Surrogate-model predictions

{"compound": "2H-MoS2", "space_group": "P63/mmc", "system": "O on S's site next to interstitial Na", "method": "ML-estimated HSE06", "pair binding energy (EF at midgap, energy released on pairing) [eV]": 0.1}